# Machine-learning estimates for possibly hypothetical materials (not simulated directly)

1. BiAg$_{9}$ [P4/m, tetragonal]: ML-r2SCAN meta-GGA cohesive energy 2.76 eV/atom
2. Cs$_{4}$Ca$_{3}$Br$_{10}$ [P-1, triclinic]: ML-r²SCAN+rVV10 estimated band gap with spin-orbit coupling 4.96 eV
3. Sc$_{3}$Rh$_{2}$Pt [P2/c, monoclinic]: ML-r2SCAN meta-GGA permittivity at 633 nm (ε1) -5.3
4. Ti4Ge7MoF32 [P1]: ML-r²SCAN+U zero point energy 49.6 meV/atom